compound  symmetry  system  functional  remark  result
Cs2SrCaF6  P4/mmm  (201) facet, from the bulk band edges  ML-r2SCAN+rVV10  -  IP 7.3 eV
amorphous Al44Hf39P17 oxide  -  -  ML-r2SCAN+rVV10  a learned potential made the glass  gravimetric density 5.6 g/cc
Sn3MgCl8  I4/mmm  -  ML-GW (G0W0 from HSE06)  -  estimated VBM–CBM gap 4.8 eV
ZnBe(CN2)2  I212121  -  ML-hybrid DFT (HSE06)  -  electronic dielectric constant 3.3